Properties predicted by machine learning for materials that may not exist (not calculations).

crystal, space group, system, functional, remark, result
(0 1 1) NiAl2GeO6 surface, No. 33, from the bulk band edges, ML-r²SCAN+U, -, valence band maximum below the vacuum level 7.24 eV
V contact to ZnO(000-1), -, -, ML-r²SCAN with HSE06 band edges, this method failed a lab check, n-type Schottky barrier -0.06 eV
TiSi2(010) [Cmcm]/BiTaO4(010) interface, -, -, ML-r²SCAN+rVV10 with HSE06 band edges, this method failed a lab check, n-type Schottky barrier 1.16 eV
Rb3AuIn8, I-4m2, -, ML-r²SCAN+rVV10, -, G 14.9 GPa
Ru(0001)/NbB(010) (CrB structure) stack, -, -, ML-r²SCAN+rVV10, this method failed a lab check, work of separation 5.09 J/m^2
Zn4BeTe5, I-4, -, ML-r²SCAN+rVV10, without LO-TO splitting, top zone-centre optical mode 422 1/cm
Sb, Fm-3m, dilute Ru solute, ML-r2SCAN meta-GGA, -, solution enthalpy referenced to the pure solute element 0.62 eV
C12H11N3O5, P21, (021) surface, ML-r2SCAN meta-GGA, -, valence band maximum below the vacuum level 5.81 eV
Mg2Pd5Si3, Cmc21, -, ML-r2SCAN meta-GGA, -, compression modulus 135 GPa
Ca9Gd3DyZr3N8, No. 59, -, ML-HSE06 hybrid DFT, 4f levels left out, estimated VBM–CBM gap 0.00 eV
Eu5(CO3)3Cl, C2221, -, ML-r2SCAN meta-GGA, -, G 28.3 GPa
CsLiCl2, C2/c, -, ML-r²SCAN+rVV10, without LO-TO splitting, top zone-centre optical mode 423 1/cm